Estimated by a model fitted to DFT

- monoclinic HfO2 in P21/c, lutetium substituting for hafnium paired with a nitrogen interstitial: estimated HSE06 (remark: shallow levels aren't counted) energy of the +1/0 transition above the valence band top 2.24 eV
- 3C-SiC, +1 state of the I interstitial: ML-predicted r2SCAN kinetic barrier to long-range diffusion 1.68 eV
- low quartz (SiO2), first-neighbour pair formed by Te on the O sublattice and the Be_Si substitutional defect: ML-estimated HSE06 (remark: shallow levels aren't counted) (+3/+2) level measured from the valence band maximum 0.54 eV
- α-Al2O3, Ti substituting for Al with the B_Al substitutional defect as its nearest neighbour: ML-predicted HSE06 binding energy (positive if they attract) (Fermi level at the valence band's top) -0.3 eV